ML-r2SCAN+rVV10 predicts that amorphous aluminum boron titanium oxide (Al₀.₈₃B₀.₀₉Ti₀.₀₈O₁.₅₄) (remark: a learned potential made the glass) has a mass density ρ_m of 3.2 g/cm3.
ML-r2SCAN+rVV10 predicts that amorphous zirconium bismuth oxide (Zr₀.₅₆Bi₀.₄₄O₁.₇₈) (remark: a learned potential made the glass) has a mass density ρ_m of 6.9 g/cm3.
ML-r2SCAN+rVV10 predicts that amorphous La59Zr35Ta6 oxide (remark: a learned potential made the glass) has a mass density ρ_m of 6.1 g/cm3.
ML-r2SCAN+rVV10 gives a-Sb-Hf-Ge-Si (30 at.% Hf, 26 at.% Ge and 13 at.% Si, balance Sb) (remark: a learned potential made the glass) a mass density ρ_m of 8.6 g/cm3.
ML-DFT-r2SCAN predicts that amorphous Mo28Hf49Si23 (remark: a learned potential made the glass) has a mass density ρ_m of 11.3 g/cm3.
ML-r2SCAN+rVV10 predicts that a-Ta-S-Se (33 at.% S and 28 at.% Se, balance Ta) (remark: a learned potential made the glass) has a mass density ρ_m of 8.3 g/cm3.
ML-r2SCAN+rVV10 gives amorphous silicon germanium aluminum oxide (Si₀.₇₆Ge₀.₁₆Al₀.₀₈O₁.₉₆) (remark: a learned potential made the glass) a mass density ρ_m of 2.5 g/cm3.
ML-r2SCAN+rVV10 predicts that amorphous Y41Ge38Si21 oxide (remark: a learned potential made the glass) has a mass density ρ_m of 4.4 g/cm3.
ML-r2SCAN+rVV10 gives amorphous silicon gallium zinc oxide (Si₀.₇₆Ga₀.₁₈Zn₀.₀₆O₁.₈₅) (remark: a learned potential made the glass) a mass density ρ_m of 2.7 g/cm3.
ML-r2SCAN+rVV10 predicts that a-BSiAlON (27.8 at.% B, 8.3 at.% Si, 7.4 at.% Al, 31.1 at.% O and 25.5 at.% N) (remark: a learned potential made the glass) has a mass density ρ_m of 2.3 g/cm3.
ML-r2SCAN+rVV10 gives a-Se-S-Sb-Ge (30 at.% S, 28 at.% Sb and 9 at.% Ge, balance Se) (remark: a learned potential made the glass) a mass density ρ_m of 4.3 g/cm3.
ML-r2SCAN+rVV10 gives amorphous Zr92Y8 oxide (remark: a learned potential made the glass) a mass density ρ_m of 5.5 g/cm3.